Properties predicted by machine learning for real and hypothetical materials (not calculations)

[ML-r²SCAN+rVV10 shifted to the HSE06 gap] Sr4Sc4AlB3S16 (Cmcm): refractive index at 589 nm (along c) = 2.5
[ML-r²SCAN+rVV10] trigonal Ba3MgNb2O9 (01-11) covered by cubic TmMg (100): shortest distance across = 2.1 Å
[ML-r²SCAN+U] ordered CuGe0.5Si0.5O3 (Pmmn, #59): Curie Weiss temperature = -33 K
[ML-r2SCAN meta-GGA] melilite-type Ba2MgGe2O7: largest harvesting figure = 0.3 GPa
[ML-r²SCAN+U shifted to the HSE06 gap] YFeSiO5 (Pbam, #55): birefringence at 589 nm = 0.07
[ML-r2SCAN meta-GGA] CaPd7 (Fm-3m, #225): rms Fermi velocity = 3.3 ×10⁵ m/s
[ML-HSE06 hybrid DFT] BaAl2Sb2O7 (P2, #3): estimated least direct gap with spin-orbit coupling = 4.6 eV
[ML-r²SCAN+rVV10 and r²SCAN] HgInAlTe3Se (P1, #1): hole polaron mass = 0.4 m_e
[ML-r²SCAN + spin-orbit coupling] RbCdSb (Pnma): valence spin splitting = 0.0 meV
[ML-r2SCAN meta-GGA] Sr4V3InO12 (Im-3m): elastic constant (C11) = 305 GPa
[ML-r²SCAN+rVV10 shifted to the HSE06 gap] Li3TiF7 (Cm): birefringence at 589 nm = 0.03
[ML-r2SCAN meta-GGA] YNbAl5Ge2PdRu (P4/mmm, #123): mean interband ε2 from 800 to 2500 nm = 28
[ML-r2SCAN meta-GGA] Zr3Ti2Rh3 (P63/mcm, #193): reflectance (633 nm) = 59 %
[ML-r2SCAN meta-GGA] Pd20Nb3Si9 (Pm, #6): net magnetic moment = 0.00 μB per atom
[ML-r2SCAN meta-GGA] Lu3Ru3In8 (Immm, #71): cohesive energy with spin-orbit coupling = 3.8 eV/atom
[ML-r2SCAN meta-GGA] CrMnRuSi (F-43m): states at the Fermi level = 0.53 per eV per atom
[ML-r2SCAN meta-GGA] Nb10Co6Mo15Ru4 (P4/mmm, #123): elastic constant (C33) = 392 GPa
[ML-r²SCAN+U] BaMgV(PtO4)2 (P-1): largest spin moment within a sphere = 0.8 μB
[ML-r2SCAN meta-GGA] Ac2Sc2B6O15 (Pm-3m, #221): hydrostatic bulk modulus = 141 GPa
[ML-r²SCAN+rVV10] tetragonal SnO2 (100) covered by orthorhombic PdSi (011): shortest distance across = 1.6 Å
[ML-r2SCAN meta-GGA] AgAuAl2O4 (P-6m2, #187): strongest infrared line's intensity = 3116 km/mol
[ML-r2SCAN meta-GGA] LaZrPt2 (Amm2, #38): estimated band gap with spin-orbit coupling = 0.0 eV
[ML-r²SCAN+rVV10] K2CdTe2 (Ibam): Poisson ratio = 0.32
[ML-r²SCAN+U+rVV10] Tl2NaCrF6 (C2/m, #12): distance to the next conduction band of its spin = 0.4 eV